Rough figures, taken from calculations and perturbed at random.

The binding energy (positive if they attract) (between neutral defects) for the W_In-Zn_Ga complex in InGaZnO4 (IGZO) (P2/m, No. 10, modeled as an ordered alloy), according to approximate HSE06, is about 2.26 eV.
In this work, the binding energy (positive if they attract) (between neutral defects) for N on O's site next to N on O's site in HfO2 (Pca21) at the approximate HSE06 level is 1.1 eV.
Going by approximate HSE06, the binding energy (positive if they attract) (between neutral defects) for the N_C-H_i complex in 3C-silicon carbide should be about 1.56 eV.
With the approximate HSE06 functional, the binding energy (positive if they attract) (between neutral defects) for the Ga_Sn-Nb_Sn complex in rutile tin dioxide works out to about 2.4 eV.
With approximate HSE06, the binding energy (positive if they attract) (between neutral defects) for the Ge_Al-O_i complex in sapphire (alumina) is 2.59 eV.
Our approximate HSE06 estimate of the binding energy (positive if they attract) (between neutral defects) for the v_O-v_Si complex in zircon (ZrSiO4) (remark: v_O–v_Si can rearrange into a lower defect; v_Si(0) can rearrange into a lower defect; the host may rearrange around v_Si(0); v_Si can rearrange into a lower defect) is about 6.1 eV.
Entry for the Ga_Si-P_Si complex in 4H-silicon carbide: approximate HSE06 binding energy (positive if they attract) (between neutral defects) = 3.39 eV.
Next is the In_Si-Na_i complex in diamond cubic silicon (Fd-3m, No. 227), where approximate HSE06 puts the binding energy (positive if they attract) (between neutral defects) at about 1.8 eV.
